monolayer WSe2 on Sb(0001) by ML-r²SCAN+rVV10 → unrelaxed interfacial cleavage energy 0.26 J/m^2
monolayer GaTe on NbSe2 by ML-r²SCAN+rVV10 → unrelaxed interfacial cleavage energy 0.26 J/m^2